Values estimated by a neural network for materials that may not exist (not simulated directly)

When 75.3SiO₂-21.6MgO-3.1B₂O₃ glass (mol%) is calculated with ML-DFT-r2SCAN (remark: a learned potential made the glass), the static dielectric constant ε_0 is 4.9.

We ran ML-DFT-r2SCAN on amorphous Nb81Ti16P3 oxide (remark: a learned potential made the glass) and found that its static dielectric constant ε_0 is 24.

We ran ML-DFT-r2SCAN on amorphous P15Ti13Te72 (remark: a learned potential made the glass) and found that its static dielectric constant ε_0 is 31.

We ran ML-DFT-r2SCAN on amorphous Ga30Zn27Ge25W18 oxide (remark: a learned potential made the glass) and found that its static dielectric constant ε_0 is 10.

We ran ML-DFT-r2SCAN on Si₀.₆₆Al₀.₃₄O₀.₉₃₄N₀.₅₉₇ glass (remark: a learned potential made the glass) and found that its static dielectric constant ε_0 is 7.1.

We ran ML-DFT-r2SCAN on amorphous Fe40Si33Hf27 oxide (remark: a learned potential made the glass) and found that its static dielectric constant ε_0 is 11.

We ran ML-DFT-r2SCAN on amorphous Nb41La34Si25 oxide (remark: a learned potential made the glass) and found that its static dielectric constant ε_0 is 17.

When 43ZnO-32SiO₂-13WO₃-12SnO₂ glass (mol%) is calculated with ML-DFT-r2SCAN (remark: a learned potential made the glass), the static dielectric constant ε_0 is 9.

When 21.2Al₂O₃-41.2SiO₂-37.6HfO₂ glass (mol%) is calculated with ML-DFT-r2SCAN (remark: a learned potential made the glass), the static dielectric constant ε_0 is 9.

When amorphous Ga46La34W10Ti10 oxide is calculated with ML-DFT-r2SCAN (remark: a learned potential made the glass), the static dielectric constant ε_0 is 17.

When 98SiO₂-2Li₂O glass (mol%) is calculated with ML-DFT-r2SCAN (remark: a learned potential made the glass), the static dielectric constant ε_0 is 4.0.

When amorphous Si70Ti30 oxide is calculated with ML-DFT-r2SCAN (remark: a learned potential made the glass), the static dielectric constant ε_0 is 6.1.